Task: estimate the ML-HSE06 with spin–orbit coupling result for In0.125Ga0.875As/Al0.4375Ga0.5625As on In0.25Ga0.75As(001) (remark: this method failed a lab check).
Answer: hole barrier from the first layer into the second 0.21 eV

Task: estimate the ML-HSE06 with spin–orbit coupling result for a GaAs/InAs heterostructure on GaAs(001) (remark: this method failed a lab check).
Answer: hole barrier from the first layer into the second -0.35 eV

Task: estimate the ML-HSE06 with spin–orbit coupling result for In0.5625Al0.4375As/In0.25Al0.125Ga0.625As0.5Sb0.5 on InAs(001) (remark: this method failed a lab check).
Answer: hole barrier from the first layer into the second -0.45 eV

Task: estimate the ML-HSE06 with spin–orbit coupling result for an Al0.3125Ga0.6875As0.8125Sb0.1875/In0.9375Ga0.0625As0.625P0.375 heterostructure on In0.125Ga0.875As(001) (remark: this method failed a lab check).
Answer: hole barrier from the first layer into the second 0.01 eV

Task: estimate the ML-HSE06 with spin–orbit coupling result for an InxGa1−xP (x = 0.5625)/Al0.4375Ga0.5625As0.8125P0.1875 heterostructure on Ge(001) (remark: this method failed a lab check).
Answer: hole barrier from the first layer into the second -0.17 eV

Q: What does ML-HSE06 with spin–orbit coupling give for In0.1875Ga0.8125Sb/AlAs0.75Sb0.25 on InP(001) (remark: this method failed a lab check)?
A: The hole barrier from the first layer into the second is 1.13 eV.

Q: What does ML-HSE06 with spin–orbit coupling give for a Cd0.5Mg0.5S0.6875Te0.3125/In0.8125Al0.1875As0.8125P0.1875 heterostructure on InP(001) (remark: this method failed a lab check)?
A: The hole barrier from the first layer into the second is -0.62 eV.

Task: estimate the ML-HSE06 with spin–orbit coupling result for an AlSb/AlAs heterostructure on In0.625Ga0.375As(001) (remark: this method failed a lab check).
Answer: hole barrier from the first layer into the second 0.81 eV

Q: What does ML-HSE06 with spin–orbit coupling give for an InxAl1−xAs (x = 0.75)/In0.25Al0.6875Ga0.0625As0.5625Sb0.4375 heterostructure on In0.25Al0.75As(001) (remark: this method failed a lab check)?
A: The hole barrier from the first layer into the second is -0.26 eV.

Q: What does ML-HSE06 with spin–orbit coupling give for GaAs0.125Sb0.875/GaSb on InP(001) (remark: this method failed a lab check)?
A: The hole barrier from the first layer into the second is -0.10 eV.

Q: What does ML-HSE06 with spin–orbit coupling give for an InxAl1−xAs (x = 0.5625)/Si1−xGex (x = 0.125) heterostructure on In0.375Al0.625As(001) (remark: this method failed a lab check)?
A: The hole barrier from the first layer into the second is -0.27 eV.

Task: estimate the ML-HSE06 with spin–orbit coupling result for a ZnxCd1−xTe (x = 0.1875)/CdxMg1−xTe (x = 0.8125) heterostructure on CdTe(001) (remark: this method failed a lab check).
Answer: hole barrier from the first layer into the second 0.15 eV

Task: estimate the ML-HSE06 with spin–orbit coupling result for a Ge/Al0.375Ga0.625P0.9375Sb0.0625 heterostructure on GaAs(001) (remark: this method failed a lab check).
Answer: hole barrier from the first layer into the second 0.94 eV

Q: What does ML-HSE06 with spin–orbit coupling give for Al0.9375Ga0.0625As/Al0.5Ga0.5As0.9375P0.0625 on Cd0.4375Mg0.5625S(110) (remark: this method failed a lab check)?
A: The hole barrier from the first layer into the second is -0.26 eV.

Q: What does ML-HSE06 with spin–orbit coupling give for a Si1−xGex (x = 0.46875)/In0.3125Ga0.6875As0.8125P0.1875 heterostructure on InP(001) (remark: this method failed a lab check)?
A: The hole barrier from the first layer into the second is 0.29 eV.

Task: estimate the ML-HSE06 with spin–orbit coupling result for an InxAl1−xP (x = 0.125)/In0.125Al0.875P0.6875Sb0.3125 heterostructure on Si0.9375Sn0.0625(001) (remark: this method failed a lab check).
Answer: hole barrier from the first layer into the second -0.97 eV

Q: What does ML-HSE06 with spin–orbit coupling give for an AlAs1−xSbx (x = 0.8125)/In0.125Ga0.875As0.625Sb0.375 heterostructure on CdS0.5Se0.5(110) (remark: this method failed a lab check)?
A: The hole barrier from the first layer into the second is -0.21 eV.

Task: estimate the ML-HSE06 with spin–orbit coupling result for Al0.125Ga0.875As0.6875P0.3125/GaAs0.3125P0.6875 on GaAs(001) (remark: this method failed a lab check).
Answer: hole barrier from the first layer into the second 0.02 eV

Q: What does ML-HSE06 with spin–orbit coupling give for ZnS0.5Te0.5/CdS on Ge(110) (remark: this method failed a lab check)?
A: The hole barrier from the first layer into the second is 0.94 eV.

Task: estimate the ML-HSE06 with spin–orbit coupling result for an In0.75Al0.25As0.8125P0.1875/InAs1−xPx (x = 0.375) heterostructure on InP(001) (remark: this method failed a lab check).
Answer: hole barrier from the first layer into the second -0.10 eV

Q: What does ML-HSE06 with spin–orbit coupling give for a CdS/InxGa1−xP (x = 0.4375) heterostructure on MgS0.75Te0.25(001) (remark: this method failed a lab check)?
A: The hole barrier from the first layer into the second is -1.03 eV.

Q: What does ML-HSE06 with spin–orbit coupling give for an InxGa1−xAs (x = 0.9375)/InxAl1−xSb (x = 0.5) heterostructure on GaSb(001) (remark: this method failed a lab check)?
A: The hole barrier from the first layer into the second is -0.52 eV.

Q: What does ML-HSE06 with spin–orbit coupling give for an In0.1875Al0.0625Ga0.75As/Hg0.0625Zn0.9375S0.5625Te0.4375 heterostructure on GaAs(001) (remark: this method failed a lab check)?
A: The hole barrier from the first layer into the second is 0.42 eV.

Task: estimate the ML-HSE06 with spin–orbit coupling result for a ZnSe1−xTex (x = 0.5)/In0.3125Al0.1875Ga0.5As heterostructure on In0.5Al0.5As0.375P0.625(001) (remark: this method failed a lab check).
Answer: hole barrier from the first layer into the second -0.20 eV